ML estimates for possibly hypothetical materials (not calculations).

Ti2AlN on Ge(001) by ML-r²SCAN with HSE06 band edges (remark: this method failed a lab check) -> φ<sub>Bn</sub> 0.5 eV
Au<sub>3</sub>Cu contact to AlAs(110) by ML-r²SCAN with HSE06 band edges (remark: this method failed a lab check) -> φ<sub>Bn</sub> 1.1 eV
Ti<sub>4</sub>P<sub>3</sub> contact to Si(001) by ML-r²SCAN with HSE06 band edges (remark: this method failed a lab check) -> φ<sub>Bn</sub> 0.3 eV
Nb<sub>6</sub>C<sub>5</sub> contact to AlGaN<sub>2</sub>(10-10) by ML-r²SCAN with HSE06 band edges (remark: this method failed a lab check) -> φ<sub>Bn</sub> 1.6 eV